amorphous tantalum aluminum oxide (Ta$_{0.52}$Al$_{0.48}$O$_{2.02}$) was studied in ML-r2SCAN (remark: a learned potential made the glass), where its predicted gap with tail states equals 3.77 eV.
A neutral V$_{\mathrm{Sn}}$ center in HgNa$_2$Sn (Cmcm) (Sn-rich) was studied in ML-r2SCAN+rVV10, where its formation energy equals 1.38 eV.
a (010)-oriented CaHf$_3$S$_5$SiZr surface (Pmn2$_1$) was studied in ML-r2SCAN+rVV10, where its work function equals 2.81 eV.
amorphous germanium barium zirconium silicon oxide (Ge$_{0.4}$Ba$_{0.38}$Zr$_{0.13}$Si$_{0.09}$O$_{1.62}$) was studied in ML-r2SCAN+rVV10 (remark: a learned potential made the glass), where its formation energy equals -2.71 eV/atom.
Within ML-DD-r2SCANH with spin-orbit coupling, Ag2MnSiS4 (I-42m) is found to have a predicted band gap of 3.03 eV.
Within ML-r2SCAN, Hf$_{19}$N$_{20}$ (P$\bar{1}$) is found to have a predicted band gap of 0.00 eV.
Al2Zn3Si2C5N8 (C2/m) was studied in ML-r2SCANh, where its static dielectric constant equals 6.8.
Within ML-r2SCAN+rVV10 with HSE06 band edges, HfPdSn (110) contacted by Pt$_2$B (10$\bar{1}$0) (remark: this method failed a lab check) is found to have an electron barrier of 0.27 eV.
Within an ML model of a dielectric-dependent hybrid + spin-orbit coupling, PbSn$_x$Ti$_{1-x}$O$_3$ (x = 0.25)/Sr$_x$Ca$_{1-x}$HfO$_3$ (x = 0.5) (substrate: LaInO$_3$(001)) (remark: this method failed a lab check) is found to have an electron barrier from the first layer into the second of 2.68 eV.
A dilute Ga impurity in Ta (P6$_3$/mmc) was studied in ML-r2SCAN, where its heat of solution from its element equals -0.64 eV.
Paired Mn-on-Ti and Ti-on-Mn antisites in GeMnTi (P4/nmm) (charge: 0) was studied in ML-r2SCAN, where its energy to exchange two nearby atoms equals 1.13 eV.
Sr4Zn3Ga (R3m) was studied in ML-r2SCAN, where its plasma frequency equals 2.79 eV.
a GeSb$_2$Te$_4$ (0001)/MgF$_2$ (100) stack was studied in ML-r2SCAN+rVV10 with HSE06 band edges, where its valence offset (film less substrate) equals 6.66 eV.
Al$_7$Au$_2$BaLa$_2$Mg (Pm) was studied in ML-r2SCAN, where its formation energy equals -0.51 eV/atom.
A Ga$_{\mathrm{i}}$ center in Cs$_6$Ga$_4$PtS$_{10}$ (C2/m) was studied in ML-r2SCAN with HSE06 band edges (remark: further charges may be stable), where its transition level above valence band (+1/0) equals 1.91 eV.
Within ML-r2SCAN+rVV10, C$_{12}$Cs$_2$Li$_{28}$MgN$_{12}$O$_{22}$ (P$\bar{1}$) is found to have a hole mass of 16.2 m_e.
the PbTi–a-HfSiO$_4$ interface was studied in ML-r2SCAN (remark: a learned potential made the glass; this method failed a lab check), where its effective work function equals 4.24 eV.
Al$_2$LuO$_6$Sc (Pmn2$_1$) was studied in ML-r2SCAN, where its electronic permittivity by r2SCAN equals 4.00.
a MgO (100)/VFeSb (100) stack was studied in ML-r2SCAN+rVV10 with HSE06 band edges, where its valence offset (film less substrate) equals -2.78 eV.
Within ML-r2SCAN, Sn4Sb3 (R-3m) is found to have a plasma frequency of 5.48 eV.
amorphous Si-Hf-Ge-O (cation ratio Si:Hf:Ge = 48:40:12) was studied in ML-r2SCAN with HSE06's shift (remark: a learned potential made the glass; this method failed a lab check), where its predicted Tauc gap equals 5.93 eV.
Within ML-r2SCAN, Dy6Er2InCo3Ni8 (P-3m1) is found to have a bulk modulus of 95 GPa.
a (0001)-oriented Sc$_2$Zn$_3$Zr surface (P$\bar{3}$m1) was studied in ML-r2SCAN, where its surface energy equals 1.63 J/m2.
InP/AlAs on AlAs0.875Sb0.125(001) was studied in ML-HSE06 + spin-orbit coupling (remark: this method failed a lab check), where its electron barrier from the first layer into the second equals 0.32 eV.
Within ML-r2SCAN with HSE06 band edges, a Cl$_{\mathrm{O}}$ center in O$_4$SnZn$_2$ (Cmmm) (remark: further charges may be stable) is found to have a transition level above valence band (+1/0) of 2.43 eV.
HfO$_6$Zr$_2$ (Pnma) was studied in ML-HSE06, where its static dielectric constant equals 23.9.
Within ML-r2SCAN, a (001)-oriented Bi$_3$I$_2$KO$_4$ surface (Amm2) is found to have a surface energy of 0.17 J/m2.
Within ML-r2SCAN, quasi-harmonic to first order, In2SiO4 (Fd-3m) is found to have a mean linear thermal expansion at 300 K by r2SCAN of 9.4 10⁻⁶/K.
BrClCsInO$_3$Se (P2$_1$/c) was studied in ML-HSE06, where its predicted band gap equals 4.91 eV.
Within ML-r2SCAN, CoN$_2$Y$_2$ (C2/m) is found to have a predicted band gap of 0.00 eV.
HfIn$_3$O$_6$ (R32) was studied in ML-r2SCAN, where its shear modulus equals 52 GPa.
AsBe$_4$GaSe$_4$ (P3m1) was studied in ML-r2SCAN+rVV10, where its formation energy equals -0.80 eV/atom.